Machine-learning estimates, not calculations

α-Al2O3, Re on Al's site next to interstitial H / surrogate HSE06 / binding energy (positive if they attract) (Re_Al(+1) + H_i(+1) → Re_Al–H_i(+2)) -0.25 eV
Ge (space group Fd-3m), interstitial Mn in charge state +1, diamond-cubic / ML-estimated HSE06 / diffusion barrier 0.37 eV
wurtzite ZnO, vacant O site beside a K_Zn substitution / ML-HSE06 / charge-neutral pair binding energy 2.88 eV
monoclinic HfO2, nearest-neighbour pair of the Cd_Hf substitutional defect and the V_Hf defect / surrogate HSE06 / binding energy evaluated at the conduction band's bottom -1.3 eV
4H-SiC, Sc at a Si site paired with substitutional Ti on the C sublattice / ML-HSE06 / binding energy (positive if they attract) (Sc_Si(0) + Ti_C(+1) → Sc_Si–Ti_C(+1)) 1.69 eV
β-Ga2O3, substitutional Y on the Ga sublattice paired with a Ga vacancy / ML-estimated HSE06 / binding energy (positive if they attract) (Y_Ga(0) + v_Ga(-2) → Y_Ga–v_Ga(-2)) 0.44 eV
c-In2O3, silver atom occupying an indium site paired with a nitrogen interstitial / surrogate HSE06 / charge-neutral pair binding energy 3.12 eV
HfSiO4 (space group I41/amd), C at a site normally held by Hf next to the Ga-on-O substitution / ML-estimated HSE06 (remark: shallow levels aren't counted) / E_C − ε(+3/+1) 4.5 eV